Estimates for ideal, clean interfaces

## fcc Cu(100) on top of emplectite BiCuS2(001)
ML-estimated r2SCAN+rVV10 results
remark: this method failed a lab check: work of separation
work of separation: 1.42 J m-2

## cubic RuAl(111) on top of rhombohedral TlBiS2(10-11)
ML-estimated r2SCAN+rVV10 results
remark: this method failed a lab check: work of separation
work of separation: 2.27 J m-2

## hexagonal Zr(10-11) on top of cubic NbRuSb(110)
ML-estimated r2SCAN+rVV10 results
remark: this method failed a lab check: work of separation
work of separation: 3.5 J m-2

## trigonal Ta2C(0001) on top of orthorhombic V3B4(112)
ML-estimated r2SCAN+rVV10 results
work of separation: 5.32 J m-2

## tetragonal ScVO4(101) on top of CdSb-type ZnAs(001)
ML-estimated r2SCAN+rVV10 results
work of separation: 0.63 J m-2

## cubic ZnS(100) on top of cubic BaF2(111)
ML-estimated r2SCAN+rVV10 results
work of separation: 0.53 J m-2

## rhombohedral KPrO2(10-14) on top of rhombohedral LiTaO3(11-20)
ML-estimated r2SCAN+rVV10 results
work of separation: 1.06 J m-2

## α-Al(111) on top of hexagonal K3Sb(10-10)
ML-estimated r2SCAN+rVV10 results
remark: this method failed a lab check: work of separation
work of separation: 0.54 J m-2

## Fm-3m Pt(110) on I4/m Ti5Te4(110)
ML-estimated r2SCAN+rVV10 results
work of separation: 2.63 J m-2

## P6/mmm LaGa2(10-11) on Fm-3m PbTe(111)
ML-estimated r2SCAN+rVV10 results
remark: this method failed a lab check: work of separation
work of separation: 0.92 J m-2

## tetragonal Ti2N(210) on top of trigonal BaMg2Bi2(10-11)
ML-estimated r2SCAN+rVV10 results
remark: this method failed a lab check: work of separation
work of separation: 1.5 J m-2

## Pmn21 WTe2(001) on P6/mmm LaGa2(10-12)
ML-estimated r2SCAN+rVV10 results
work of separation: 1.02 J m-2

## hexagonal TaSi2(0001) on top of tetragonal CdAs2(100)
ML-estimated r2SCAN+rVV10 results
remark: this method failed a lab check: work of separation
work of separation: 1.56 J m-2

## fcc Cu(111) on top of cubic K2SiF6(111)
ML-estimated r2SCAN+rVV10 results
remark: this method failed a lab check: work of separation
work of separation: 0.24 J m-2

## tetragonal Cu2ZnSnSe4(100) on top of cubic MgAl2O4(100)
ML-estimated r2SCAN+rVV10 results
work of separation: 1.29 J m-2

## monoclinic Al2O3(100) on top of rhombohedral SrCN2(01-12)
ML-estimated r2SCAN+rVV10 results
work of separation: 0.97 J m-2

## Im-3m Fe(111) on P21/m Zn3Mo2O9(001)
ML-estimated r2SCAN+rVV10 results
remark: this method failed a lab check: work of separation
work of separation: 1.89 J m-2

## bcc Nb(111) on top of tetragonal BaTiO3(110)
ML-estimated r2SCAN+rVV10 results
remark: this method failed a lab check: work of separation
work of separation: 2.1 J m-2

## cubic SrPd2(100) on top of cubic NbN(100)
ML-estimated r2SCAN+rVV10 results
work of separation: 1.78 J m-2

## tetragonal V3B2(201) on top of cubic ZrRh3(100)
ML-estimated r2SCAN+rVV10 results
work of separation: 5.39 J m-2

## cubic AuZn(110) on top of cubic NiAl(110)
ML-estimated r2SCAN+rVV10 results
work of separation: 2.71 J m-2

## I41/amd MoB(001) on Fm-3m Cs2PtCl6(100)
ML-estimated r2SCAN+rVV10 results
remark: this method failed a lab check: work of separation
work of separation: 0.24 J m-2

## I4/m CsAgO(110) on Pbcn MgNb2O6(100)
ML-estimated r2SCAN+rVV10 results
work of separation: 1.26 J m-2

## orthorhombic Ni2Ge(101) on top of cubic ScS(100)
ML-estimated r2SCAN+rVV10 results
work of separation: 1.89 J m-2